# Properties predicted by machine learning for real and hypothetical materials (not calculations)

BaZn$_2$(AlO$_3$)$_2$ (#19) by ML-DFT (r2SCAN) => average linear thermal expansion coefficient at room temperature 7.4 ppm/°C
FePtSi$_2$ (#4) by ML-r2SCAN, quasi-harmonic to first order => α$_V$/3 at room temperature (r2SCAN) 9.9 ppm/°C
Eu3RuO7 (Cmc21) by ML-DFT (r2SCAN) => average linear thermal expansion coefficient at room temperature 6.7 ppm/°C
ErTi$_4$Ga$_6$ (#63) by ML-r2SCAN, quasi-harmonic to first order => α$_V$/3 at room temperature (r2SCAN) 11.1 ppm/°C